Estimates for ideal, clean interfaces

formula & method & remark & result \\
\hline
cubic Ta₃Al₂C (110) on a rhombohedral BaTiO₃ (112̄0) substrate & estimated r2SCAN+rVV10 & this method failed a lab check: work of separation & interface separation energy 2.3 J m⁻² \\
P6/mmm YCu5(10-10) on P6/mmm TaB2(10-12) & estimated r2SCAN+rVV10 & - & interface separation energy 3.3 J m⁻² \\
face-centered cubic Al (110) on a rhombohedral BaGeF₆ (101̄0) substrate & estimated r2SCAN+rVV10 & this method failed a lab check: work of separation & interface separation energy 0.41 J m⁻² \\
cubic SrMg (110) on a tetragonal Sn (110) substrate & estimated r2SCAN+rVV10 & - & interface separation energy 1.6 J m⁻² \\
orthorhombic Cr₃C₂ (001) on a cubic ZnTe (100) substrate & estimated r2SCAN+rVV10 & this method failed a lab check: work of separation & interface separation energy 1.86 J m⁻² \\
tetragonal Pd₄Se (100) on a cubic MgPd (111) substrate & estimated r2SCAN+rVV10 & - & interface separation energy 3.37 J m⁻² \\
F-43m ZnTe(100) on P-4m2 CdZnTe2(100) [zincblende (110)] & estimated r2SCAN+rVV10 & - & interface separation energy 0.43 J m⁻² \\
delafossite PtCoO₂ (0001) on a monoclinic Pd₇Se₂ (100) substrate & estimated r2SCAN+rVV10 & - & interface separation energy 4.01 J m⁻² \\
orthorhombic Na₂PtO₂ (011) on an orthorhombic CsS (101) substrate & estimated r2SCAN+rVV10 & - & interface separation energy 0.58 J m⁻² \\
face-centered cubic Au (110) on a monoclinic Hf₂Te (001) substrate & estimated r2SCAN+rVV10 & - & interface separation energy 1.74 J m⁻² \\
cubic Ag₂MoO₄ (110) on a cubic PbTe (110) substrate & estimated r2SCAN+rVV10 & - & interface separation energy 0.87 J m⁻² \\
P6422 TaSi2(10-10) on Pm-3m LaCd(110) & estimated r2SCAN+rVV10 & - & interface separation energy 2.82 J m⁻² \\
trigonal BaMg₂P₂ (0001) on an orthorhombic AgCuS (001) substrate & estimated r2SCAN+rVV10 & - & interface separation energy 1.3 J m⁻² \\
hexagonal Ti (101̄1) on a tetragonal TiGa₃ (001) substrate & estimated r2SCAN+rVV10 & - & interface separation energy 4.07 J m⁻² \\
hexagonal YSF (101̄0) on a cubic LiBr (110) substrate & estimated r2SCAN+rVV10 & - & interface separation energy 0.44 J m⁻² \\
stannite-type Cu₂CdSnTe₄ (103) on a hexagonal MoS₂ (0001) substrate & estimated r2SCAN+rVV10 & - & interface separation energy 0.21 J m⁻² \\
CuZn (110) on top of N-terminated TaN (101̄2) (tungsten carbide structure) & estimated r2SCAN+rVV10 & this method has passed no lab check, and failed one on pairs that react & work of interfacial separation per unit area 1.76 J m⁻² \\
tetragonal PdS (001) on a cubic RuTe₂ (100) substrate & estimated r2SCAN+rVV10 & - & interface separation energy 0.96 J m⁻² \\
cubic LaS (100) on an orthorhombic CoGe₂ (111) substrate & estimated r2SCAN+rVV10 & - & interface separation energy 1.67 J m⁻² \\
cubic LaSn₃ (100) on a CrB-type NiB (010) substrate & estimated r2SCAN+rVV10 & - & interface separation energy 2.17 J m⁻² \\
cubic V₃Sb (100) on an orthorhombic ZrGe₂ (010) substrate & estimated r2SCAN+rVV10 & - & interface separation energy 3.32 J m⁻² \\
tetragonal Cu₂CdSiTe₄ (110) on a rhombohedral KDyS₂ (101̄4) substrate & estimated r2SCAN+rVV10 & - & interface separation energy 0.47 J m⁻² \\
C2/m NbAs2(20-1) on Pnma PdSi(011) & estimated r2SCAN+rVV10 & - & interface separation energy 1.9 J m⁻² \\
cubic TbHg (100) on an orthorhombic HfSi (210) substrate & estimated r2SCAN+rVV10 & - & interface separation energy 2.67 J m⁻² \\
cubic MnO (100) on a half-Heusler LiAlSi (110) substrate & estimated r2SCAN+rVV10 & - & interface separation energy 1.05 J m⁻² \\
rhombohedral AlF₃ (011̄2) on a rhombohedral LiCoO₂ (0001) substrate & estimated r2SCAN+rVV10 & - & interface separation energy 0.67 J m⁻² \\
full-Heusler Co₂FeAl (111) on an orthorhombic CaAg (010) substrate & estimated r2SCAN+rVV10 & - & interface separation energy 2.34 J m⁻² \\
β-Co (110) on a tetragonal Ta₂Ni (110) substrate & estimated r2SCAN+rVV10 & - & interface separation energy 5.24 J m⁻² \\
hexagonal Cr₂AlC (0001) on a CrSi2-type TaGe₂ (0001) substrate & estimated r2SCAN+rVV10 & - & interface separation energy 5.2 J m⁻² \\
hexagonal MgB₂ (101̄1) on a L12 ScRh₃ (110) substrate & estimated r2SCAN+rVV10 & - & interface separation energy 3.88 J m⁻² \\
Ce (111) on top of N-terminated Ta₂N (112̄1) (ε-Fe2N structure) & estimated r2SCAN+rVV10 & this method has passed no lab check, and failed one on pairs that react & work of interfacial separation per unit area 3.12 J m⁻² \\
cubic Fe (100) on a cubic LaPt₂ (111) substrate & estimated r2SCAN+rVV10 & - & interface separation energy 2.8 J m⁻² \\